Ga2GeS [I-42d], (101) surface, from the bulk band edges by ML-DFT (r2SCAN) => ionization potential (IP) 5.02 eV
H17C21 (100) [P-1, #2], from the bulk band edges by ML-DFT (r2SCAN) => ionization potential (IP) 4.66 eV
CaAg2F6 (calcium silver fluoride) [P-1, #2], (1-10) surface, from the bulk band edges by ML-r2SCAN+rVV10 => ionization potential (IP) 7.77 eV
YTaSe4 (yttrium tantalum selenide) [P2/c, #13], (010) surface, from the bulk band edges by ML-hybrid DFT (HSE06) => ionization potential (IP) 6.24 eV
MnPdTaO6 (manganese palladium tantalum oxide) [Pc, #7], (010) surface, from the bulk band edges by ML-hybrid DFT (HSE06) => ionization potential (IP) 7.78 eV
Ba2ScNbO6 [I4/m], (100) surface, from the bulk band edges by ML-hybrid DFT (HSE06) => ionization potential (IP) 6.92 eV
Mg4Hf3O10 (magnesium hafnium oxide) [I4/mmm, #139], (100) surface, from the bulk band edges by ML-hybrid DFT (HSE06) => ionization potential (IP) 6.44 eV
CsBiO2 [C2/c], (110) surface, from the bulk band edges by ML-DFT (r2SCAN) => ionization potential (IP) 3.42 eV
AgCdInSe3 [Cm], (010) surface, from the bulk band edges by ML-r2SCAN+rVV10 => ionization potential (IP) 5.38 eV
SrAlF5 (strontium aluminum fluoride) [C2/c, #15], (10-2) surface, from the bulk band edges by ML-hybrid DFT (HSE06) => ionization potential (IP) 10.07 eV
ScAl3C3 (scandium aluminum carbide) [P6_3/mmc, #194], (10-10) surface, from the bulk band edges by ML-DFT (r2SCAN) => ionization potential (IP) 3.89 eV
ZnMoO4 [C2/c], (001) surface, from the bulk band edges by ML-hybrid DFT (HSE06) => ionization potential (IP) 8.93 eV
BaSnS3 (barium tin sulfide) [Pnma, #62], (102) surface, from the bulk band edges by ML-DFT (r2SCAN) => ionization potential (IP) 5.54 eV
Sr3ZnO4 (strontium zinc oxide) [P4/mmm, #123], (112) surface, from the bulk band edges by ML-hybrid DFT (HSE06) => ionization potential (IP) 3.92 eV
Na3CeY2S6 (sodium cerium yttrium sulfide) [C2/m, #12], (310) surface, from the bulk band edges by ML-DFT (r2SCAN) => ionization potential (IP) 3.58 eV
ordered Ti0.25Hf0.75O2 (001) [Immm, #71], from the bulk band edges by ML-DFT (r2SCAN) => ionization potential (IP) 7.52 eV
ordered Mg0.5Cd0.5Se (100) [P-4m2, #115], from the bulk band edges by ML-r2SCAN+rVV10 => ionization potential (IP) 6.33 eV
Ni2Mn3O8 (nickel manganese oxide) [C2/m, #12], (100) surface, from the bulk band edges by ML-hybrid DFT (HSE06) => ionization potential (IP) 6.52 eV
Co4C3NO12 (211) [Pnma, #62], from the bulk band edges by ML-hybrid DFT (HSE06) => ionization potential (IP) 7.61 eV
ZnWO4 [I41/a], (110) surface, from the bulk band edges by ML-hybrid DFT (HSE06) => ionization potential (IP) 9.23 eV
CaCoW2O8 (calcium cobalt tungsten oxide) [Cmmm, #65], (111) surface, from the bulk band edges by ML-r2SCAN+U => ionization potential (IP) 6.67 eV
Ba3Te2S (110) [Immm, #71], from the bulk band edges by ML-hybrid DFT (HSE06) => ionization potential (IP) 4.75 eV
MgY2Te2Se2 [P2/m], (001) surface, from the bulk band edges by ML-hybrid DFT (HSE06) => ionization potential (IP) 5.46 eV
CuScSe2 (copper scandium selenide) [R3m, #160], (0001) surface, from the bulk band edges by ML-DFT (r2SCAN) => ionization potential (IP) 4.78 eV